Si–Se–S glass (7 at.% Si, 15 at.% Se and 78 at.% S) / ML-r2SCAN+rVV10 (remark: a learned potential made the glass) / energy of formation ΔE$_f$: -0.04 eV/atom
Hf$_{0.73}$Nb$_{0.15}$Si$_{0.12}$O$_x$ glass / ML-r2SCAN+rVV10 (remark: a learned potential made the glass) / energy of formation ΔE$_f$: -3.49 eV/atom